# Neural-network predictions for possibly hypothetical materials (not simulated directly)

| Compound | Space group | Case | Functional | Remark | E$_{form}$ at the VBM (q = 0) [eV] |
|---|---|---|---|---|---|
| ordered CuGaSe$_{0.5}$S$_{1.5}$ | No. 5 | antimony at the selenium position, at the chemical potential limit most favorable to the defect | ML-r2SCAN with HSE06 band edges | further charges may be stable | 1.35 |
| ordered AgGa$_{0.5}$Al$_{0.5}$Te$_2$ | No. 82 | silver-site vacancy, at the chemical potential limit most favorable to the defect | ML-r2SCAN+rVV10 with HSE06 band edges | further charges may be stable | 0.60 |
| Cs1 Se2 Sn1 Te1 | No. 2 | cesium-site vacancy, at the chemical potential limit most favorable to the defect | ML-r2SCAN with HSE06 band edges | further charges may be stable | 1.11 |
| Cd1 P2 Sn1 | No. 122 | antimony at the tin position, at the chemical potential limit most favorable to the defect | ML-r2SCAN+rVV10 with HSE06 band edges | further charges may be stable | 1.34 |
| Ag1 Cu1 Sn1 Te4 Zn1 | No. 82 | hydrogen interstitial, at the chemical potential limit most favorable to the defect | ML-r2SCAN+rVV10 with HSE06 band edges | further charges may be stable | 1.90 |
| Zn2Si2As3P | C2 | P on As's site, in the growth that favours it most | ML-r2SCAN with HSE06 band edges | further charges may be stable | 0.00 |
| Hf2 O5 Se2 Y2 | No. 139 | oxygen antisite on the selenium site, at the chemical potential limit most favorable to the defect | ML-r2SCAN with HSE06 band edges | further charges may be stable | 1.54 |
| Ag2ZnSiSe4 | I-42m | P on Si's site, in the growth that favours it most | ML-r2SCAN+rVV10 with HSE06 band edges | further charges may be stable | 1.39 |
| As1 Ga1 | No. 146 | arsenic self-interstitial, at the chemical potential limit most favorable to the defect | ML-r2SCAN+rVV10 with HSE06 band edges | further charges may be stable | 3.34 |
| AgMgCdSiSe4 | I-4 | Pm on Cd's site, in the growth that favours it most | ML-r2SCAN with HSE06 band edges | further charges may be stable | 2.07 |
| Ga2 O3 | No. 60 | nitrogen at the oxygen position, at the chemical potential limit most favorable to the defect | ML-r2SCAN with HSE06 band edges | further charges may be stable | 3.20 |
| Al1 Cs1 S2 | No. 122 | sulfur-site vacancy, at the chemical potential limit most favorable to the defect | ML-r2SCAN with HSE06 band edges | further charges may be stable | 1.22 |
| ordered AgCd$_{0.5}$Zn$_{1.5}$GaS$_4$ | No. 1 | silicon at the gallium position, at the chemical potential limit most favorable to the defect | ML-r2SCAN with HSE06 band edges | further charges may be stable | 1.62 |
| Ag1 Ga1 Mg2 S4 | No. 121 | hydrogen interstitial, at the chemical potential limit most favorable to the defect | ML-r2SCAN with HSE06 band edges | further charges may be stable | 2.48 |
| Ge1 O6 Te2 | No. 14 | calcium at the oxygen position, at the chemical potential limit most favorable to the defect | ML-r2SCAN with HSE06 band edges | further charges may be stable | 4.05 |
| SnS2 | P-3m1 | O on S's site, in the growth that favours it most | ML-r2SCAN+rVV10 with HSE06 band edges | further charges may be stable | 0.69 |
| Ba2TiS4 | P21/m | Br on S's site, in the growth that favours it most | ML-r2SCAN+rVV10 with HSE06 band edges | further charges may be stable | 1.58 |
| C$_5$H$_9$N$_3$S | No. 2 | hydrogen antisite on the carbon site, at the chemical potential limit most favorable to the defect | ML-r2SCAN with HSE06 band edges | further charges may be stable | 1.50 |
| CsK2Ho(PO4)2 | P-3m1 | interstitial H, in the growth that favours it most | ML-r2SCAN with HSE06 band edges | further charges may be stable | 3.11 |
| Zn2SnSiN4 | Pmn21 | interstitial H, in the growth that favours it most | ML-r2SCAN with HSE06 band edges | further charges may be stable | 2.14 |
| C1 O3 Zn1 | No. 167 | lithium at the zinc position, at the chemical potential limit most favorable to the defect | ML-r2SCAN with HSE06 band edges | further charges may be stable | 1.56 |
| BaAgSb | P63/mmc | C on Sb's site, in the growth that favours it most | ML-r2SCAN+rVV10 with HSE06 band edges | further charges may be stable | 3.75 |
| Ca1 Ge1 Li2 O4 | No. 121 | cobalt at the oxygen position, at the chemical potential limit most favorable to the defect | ML-r2SCAN with HSE06 band edges | further charges may be stable | 2.98 |